YHf4Mg5Zr2Ir4 (I4/mmm) by ML-r²SCAN => enthalpy of formation -0.58 eV atom⁻¹